InGaTe3 (#8) was studied in ML-r²SCAN+rVV10, where its atomization energy per atom equals 3.0 eV atom⁻¹.

Al4SiSb2S (#121) was studied in ML-hybrid DFT (HSE06), where its bandgap calculated with spin–orbit coupling (SOC) equals 1.2 eV.

Within ML-DFT (r2SCAN), Ba4CeIrPb5O16 (I-42m) is found to have a transport spin polarisation of -20 %.

Within ML-DFT (r2SCAN), Sr2TiReO6 (I4/m) is found to have a MFA critical temperature T_c of 703 K.